Estimates for ideal, clean interfaces

ML-r2SCAN+rVV10 predicts that Ba2OTe (001) with a SrMg (111) overlayer (remark: this method failed a lab check: work of separation) has a work of separation of 0.53 J/m².

ML-r2SCAN+rVV10 gives NbRu (101) with a pentatitanium trisilicide (10-10) overlayer a work of separation of 4.58 J/m².

ML-r2SCAN+rVV10 predicts that chromium monoboride (010) with a nickel monosilicide (111) overlayer has a work of separation of 4.35 J/m².

ML-r2SCAN+rVV10 gives dimolybdenum boride (211) with a tin (110) overlayer a work of separation of 2.68 J/m².